LuScSe$_2$Te$_2$ (C2/c), magnesium incorporated on the scandium sublattice, in the growth that favours it most by ML-r2SCAN+rVV10 with HSE06 band edges (remark: further charges may be stable) → formation energy with Fermi level at valence band top (charge +1) 1.1 eV
Bi$_2$BrO$_4$Tb (P4/mmm), tellurium incorporated on the bismuth sublattice, in the growth that favours it most by ML-r2SCAN with HSE06 band edges (remark: further charges may be stable) → formation energy with Fermi level at valence band top (charge +1) -1.0 eV
O$_4$Rh$_2$Zn spinel, chlorine incorporated on the oxygen sublattice, in the growth that favours it most by ML-r2SCAN with HSE06 band edges (remark: further charges may be stable) → formation energy with Fermi level at valence band top (charge +1) 0.7 eV
Bi2ZnZrO6 (R3), Cl on O's site, in the growth that favours it most by ML-r2SCAN with HSE06 band edges (remark: further charges may be stable) → formation energy with Fermi level at valence band top (charge +1) -0.5 eV
AsBa$_3$N (P6$_3$/mmc), antisite arsenic on the nitrogen sublattice, in the growth that favours it most by ML-r2SCAN+rVV10 with HSE06 band edges (remark: further charges may be stable) → formation energy with Fermi level at valence band top (charge +1) 2.3 eV
LaO$_{12}$Y$_7$ (C2/c), praseodymium incorporated on the lanthanum sublattice, in the growth that favours it most by ML-r2SCAN with HSE06 band edges (remark: further charges may be stable) → formation energy with Fermi level at valence band top (charge +1) -0.8 eV
BLaO$_5$Si stillwellite (P3$_1$), nitrogen incorporated on the silicon sublattice, in the growth that favours it most by ML-r2SCAN with HSE06 band edges (remark: further charges may be stable) → formation energy with Fermi level at valence band top (charge +1) 3.3 eV
NbO2 (I41/a), Cl on O's site, in the growth that favours it most by ML-r2SCAN with HSE06 band edges (remark: further charges may be stable) → formation energy with Fermi level at valence band top (charge +1) 1.1 eV
RaSe (Fm$\bar{3}$m), arsenic incorporated on the selenium sublattice, in the growth that favours it most by ML-r2SCAN+rVV10 with HSE06 band edges (remark: further charges may be stable) → formation energy with Fermi level at valence band top (charge +1) 0.4 eV
LiHgZn3InS6 (Pm), Al on Zn's site, in the growth that favours it most by ML-r2SCAN with HSE06 band edges (remark: further charges may be stable) → formation energy with Fermi level at valence band top (charge +1) -1.3 eV
CuP15 (Fmmm), S on P's site, in the growth that favours it most by ML-r2SCAN+rVV10 with HSE06 band edges (remark: further charges may be stable) → formation energy with Fermi level at valence band top (charge +1) 0.0 eV
Ge4Se3S (P-1), N on Se's site, in the growth that favours it most by ML-r2SCAN+rVV10 with HSE06 band edges (remark: further charges may be stable) → formation energy with Fermi level at valence band top (charge +1) 2.5 eV
MgO$_6$Sr$_2$Te (C2/m), antimony incorporated on the oxygen sublattice, in the growth that favours it most by ML-r2SCAN with HSE06 band edges (remark: further charges may be stable) → formation energy with Fermi level at valence band top (charge +1) 3.3 eV
RbMgScSe3 (P21/m), Sc self-interstitial, growth conditions giving the lowest defect formation energy by ML-r2SCAN+rVV10 with HSE06 band edges (remark: further charges may be stable) → formation energy with Fermi level at valence band top (charge +1) 0.6 eV
Bi$_2$OS$_2$ (P4/nmm), tin incorporated on the bismuth sublattice, in the growth that favours it most by ML-r2SCAN+rVV10 with HSE06 band edges (remark: further charges may be stable) → formation energy with Fermi level at valence band top (charge +1) 0.7 eV
MgO$_3$Si (R$\bar{3}$), scandium incorporated on the magnesium sublattice, in the growth that favours it most by ML-r2SCAN with HSE06 band edges (remark: further charges may be stable) → formation energy with Fermi level at valence band top (charge +1) -3.9 eV